Estimated by a model fitted to DFT

## monoclinic ZrO2, nearest-neighbor pair of interstitial O and substitutional Ca on the Zr sublattice
ML-estimated HSE06 results
equilibrium binding energy at the host's own trapped hole's level: 0.47 eV

## HfZrO4 [Pc], nearest-neighbor pair of C at an O site and a Be atom occupying a Hf site, an ordered alloy
ML-estimated HSE06 results
binding energy for all-neutral constituents: 6.22 eV

## crystalline InGaZnO4, with Ga and Zn ordered in rows, substitutional strontium on the zinc sublattice beside nitrogen in place of one oxygen atom
estimated HSE06 results
pair binding energy (N_O(-1) + Sr_Zn(0) → N_O–Sr_Zn(-1)): -0.2 eV

## monoclinic HfO2 [P21/c], Si at a site normally held by Hf next to substitutional Re on the Hf site
ML-predicted HSE06 results
stabilization energy of the pair in Re_Hf(0) + Si_Hf(0) → Re_Hf–Si_Hf(0): 0.13 eV